Within ML-r2SCAN+rVV10, amorphous Zn70W15S10In5 oxide (remark: a learned potential made the glass) is found to have a Young's modulus of 70 GPa.

Hf₀.₄₂Si₀.₃₅Nb₀.₁₈Al₀.₀₅Ox glass was studied in ML-r2SCAN+rVV10 (remark: a learned potential made the glass), where its Young's modulus equals 93 GPa.

amorphous Ga88Zn7Sn5 oxide was studied in ML-r2SCAN+rVV10 (remark: a learned potential made the glass), where its Young's modulus equals 118 GPa.

Within ML-r2SCAN+rVV10, Zr₀.₃₇B₀.₂₇Si₀.₂Hf₀.₁₆Ox glass (remark: a learned potential made the glass) is found to have a Young's modulus of 95 GPa.

amorphous Ta70Si25Mg5 oxide was studied in ML-r2SCAN+rVV10 (remark: a learned potential made the glass), where its Young's modulus equals 84 GPa.

S₀.₅₉Ge₀.₂₉Te₀.₁₂ glass was studied in ML-r2SCAN+rVV10 (remark: a learned potential made the glass), where its Young's modulus equals 15 GPa.

La₀.₃₈Al₀.₃₄Hf₀.₂Zr₀.₀₈Ox glass was studied in ML-r2SCAN+rVV10 (remark: a learned potential made the glass), where its Young's modulus equals 107 GPa.

La₀.₄₉N₀.₃₁H₀.₂ glass (mass density 2.124 g cm⁻³) was studied in ML-r2SCAN+rVV10 (remark: a learned potential made the glass), where its Young's modulus equals 56 GPa.

Within ML-r2SCAN+rVV10, amorphous Si93Hf7 oxynitride with 10% N (remark: a learned potential made the glass) is found to have a Young's modulus of 83 GPa.

Te₀.₈₆W₀.₁₄Ox glass was studied in ML-r2SCAN+rVV10 (remark: a learned potential made the glass), where its Young's modulus equals 47 GPa.

Si₀.₆₂C₀.₂O₀.₁₈ glass (mass density 2.451 g cm⁻³) was studied in ML-r2SCAN+rVV10 (remark: a learned potential made the glass), where its Young's modulus equals 146 GPa.

non-crystalline Fe₀.₈₄La₀.₁₂Ni₀.₀₄ was studied in ML-r2SCAN (remark: a learned potential made the glass; the modulus is about 15% above a fully relaxed glass's), where its Young's modulus equals 94 GPa.

Hf₀.₈₃Nb₀.₁₇Ox glass was studied in ML-r2SCAN+rVV10 (remark: a learned potential made the glass), where its Young's modulus equals 139 GPa.

Within ML-r2SCAN+rVV10, Ti₀.₄₃Se₀.₃₄S₀.₁₆Sb₀.₀₇ glass (remark: a learned potential made the glass) is found to have a Young's modulus of 65 GPa.

Within ML-r2SCAN, non-crystalline Fe₀.₇₆B₀.₁W₀.₁Al₀.₀₄ (remark: a learned potential made the glass; the modulus is about 15% above a fully relaxed glass's) is found to have a Young's modulus of 159 GPa.

Within ML-r2SCAN, non-crystalline Ni₀.₄₅W₀.₃₅B₀.₂ (remark: a learned potential made the glass; the modulus is about 15% above a fully relaxed glass's) is found to have a Young's modulus of 198 GPa.

Within ML-r2SCAN+rVV10, silicon lanthanum oxynitride glass (Si₀.₈₄La₀.₁₆O₀.₇₅N₀.₇₈) (remark: a learned potential made the glass) is found to have a Young's modulus of 135 GPa.

Ge₀.₆₈Ta₀.₂₁Te₀.₀₇Zr₀.₀₄Ox glass was studied in ML-r2SCAN+rVV10 (remark: a learned potential made the glass), where its Young's modulus equals 59 GPa.

S₀.₅₃Te₀.₂₄Ge₀.₁₅Si₀.₀₈ glass was studied in ML-r2SCAN+rVV10 (remark: a learned potential made the glass), where its Young's modulus equals 15 GPa.

Within ML-r2SCAN+rVV10, non-crystalline Ba₀.₈₇C₀.₁₃ (mass density 2.317 g cm⁻³) (remark: a learned potential made the glass) is found to have a Young's modulus of 24 GPa.

Within ML-r2SCAN+rVV10, gallium barium oxynitride glass (Ga₀.₉₃Ba₀.₀₇O₀.₆₈₇N₀.₅₁₈) (remark: a learned potential made the glass) is found to have a Young's modulus of 119 GPa.

silicon-boron-carbon glass (68 at.% Si, 25 at.% B and 7 at.% C) was studied in ML-r2SCAN (remark: a learned potential made the glass; the modulus is about 15% above a fully relaxed glass's), where its Young's modulus equals 108 GPa.

non-crystalline Co₀.₇₆B₀.₂Si₀.₀₄ was studied in ML-r2SCAN (remark: a learned potential made the glass; the modulus is about 15% above a fully relaxed glass's), where its Young's modulus equals 181 GPa.

Within ML-r2SCAN, non-crystalline Co₀.₅₇B₀.₁₆Zr₀.₁₅Fe₀.₁₂ (remark: a learned potential made the glass; the modulus is about 15% above a fully relaxed glass's) is found to have a Young's modulus of 153 GPa.

lutetium hafnium oxynitride glass (Lu₀.₅₅Hf₀.₄₅O₁.₃₆₄N₀.₂₄₁) was studied in ML-r2SCAN+rVV10 (remark: a learned potential made the glass), where its Young's modulus equals 134 GPa.

Within ML-r2SCAN+rVV10, lanthanum boron oxynitride glass (La₀.₅B₀.₅O₀.₇₁₉N₀.₅₂₁) (remark: a learned potential made the glass) is found to have a Young's modulus of 73 GPa.

B₀.₅₉Si₀.₂₄P₀.₁₇Ox glass was studied in ML-r2SCAN+rVV10 (remark: a learned potential made the glass), where its Young's modulus equals 39 GPa.

Within ML-r2SCAN+rVV10, amorphous Zr55Fe40Y5 oxide (remark: a learned potential made the glass) is found to have a Young's modulus of 123 GPa.

Within ML-r2SCAN+rVV10, amorphous As54In10Sb7P29 (remark: a learned potential made the glass) is found to have a Young's modulus of 41 GPa.

Within ML-r2SCAN+rVV10, amorphous Zn38Sn26Ga22B14 oxide (remark: a learned potential made the glass) is found to have a Young's modulus of 104 GPa.

Se₀.₆₇Ge₀.₂₅S₀.₀₈ glass was studied in ML-r2SCAN+rVV10 (remark: a learned potential made the glass), where its Young's modulus equals 13 GPa.

Within ML-r2SCAN, amorphous W86Ga9Y5 (remark: a learned potential made the glass; the modulus is about 15% above a fully relaxed glass's) is found to have a Young's modulus of 188 GPa.